Learned estimates of DFT results for known or invented materials (not simulated directly)

Compound	Space group	Method	Result
Zr12La3N4	No. 25	ML-DFT (r2SCAN)	volumetric mass density 6.56 g/cm^3
AgNaGdTaO5	P4/nmm	ML-DFT (r2SCAN)	d ln M/d ln V -0.03